the Zn₀.₆La₀.₄O₁.₂–InGaAs₂ interface was studied in ML-r2SCAN with hybrid band edges (remark: a learned potential made the glass; this method failed a lab check), where its conduction-band offset ΔE_c (Zn₀.₆La₀.₄O₁.₂ minus InGaAs₂) equals 1.56 eV.

O migration by the vacancy mechanism in Al6O (P-31c) (path: the easiest) was studied in ML-r2SCAN on a learned potential's paths, where its E_m equals 2.05 eV.